Predictions of a model fitted to DFT for materials that may not exist (not first-principles results).

| Crystal | Symmetry | System | Method | Remark | Result |
|---|---|---|---|---|---|
| amorphous SiO2/HfO2 with an oxide layer of 50% Be and 50% Li, at 3.6×10¹⁴ cations/cm² | - | - | ML-r2SCAN | a learned potential made the glass; this method failed a lab check; the HfO2 is largely crystalline | gate threshold voltage shift -0.450 V |
| SrTi2O5 | Pmmn | - | ML-r2SCANh | without LO-TO splitting | highest-frequency Γ mode without LO–TO splitting 919 1/cm |
| junction between In0.625Ga0.375P0.625Sb0.375 and GaAsSb (68.75% Sb), (001) orientation, at the in-plane lattice constant of InP | - | - | ML-HSE06 + SOC | this method failed a lab check | hole barrier from the first layer into the second layer -0.30 eV |
| praseodymium oxychloride (001) [P4/nmm]/iron monosilicide (110) [P2_13] | - | - | ML-r2SCAN+rVV10 | this method failed a lab check | work of separation 0.43 J/m2 |
| tetragonal Sc4ZrRh5 | No. 123 | - | ML-r2SCAN | - | formation energy per atom -1.01 eV/atom |
| cubic Ca16Si17O34 | No. 216 | Ca vacancy migration, path: the easiest | ML-r2SCAN on a learned potential's paths | - | migration energy 1.62 eV |
| (111)-oriented orthorhombic Ca4Ir surface | No. 64 | - | ML-r2SCAN | - | vacuum work function 2.74 eV |
| (0001)-oriented rhombohedral Cs2PdAg2 surface | No. 166 | - | ML-RPBE | - | DFT (RPBE) adsorption energy for S* -1.20 eV |
| S dissolved in Au at 550 K | - | - | ML-r2SCAN | - | ΔG_seg at grain boundaries -0.68 eV |
| junction between lanthanum scandate and strontium hafnate, (001) orientation, at the in-plane lattice constant of SrTiO3 | - | - | an ML model of a dielectric-dependent hybrid + SOC | this method failed a lab check | hole barrier from the first layer into the second layer 0.56 eV |
| Re(0001) on Si3N4(10−10) (α-silicon nitride structure) | - | - | ML-r2SCAN+rVV10 with HSE06 band edges | - | n-type barrier height 3.90 eV |
| triclinic C7H6FNS | No. 2 | - | ML-r2SCAN and r2SCAN+rVV10 | - | high-frequency relative permittivity 3.07 |
| trigonal Sr2Cd4N3Cl3 | No. 164 | - | ML-r2SCAN | - | G 23.3 GPa |
| MgAl2SnAs4 | Pmn21 | (110) surface | ML-RPBE | - | ΔE_COOH* (RPBE) -0.26 eV |
| (0001)-oriented hexagonal Sr3Mg6Si5 surface | No. 176 | - | ML-r2SCAN+rVV10 | - | valence band maximum below the vacuum level 2.90 eV |
| silicon channel with an amorphous Hf0.8B0.2O1.9 dielectric | - | - | ML-r2SCAN with hybrid band edges | a learned potential made the glass; this method failed a lab check | electron barrier from the semiconductor into the insulator 1.65 eV |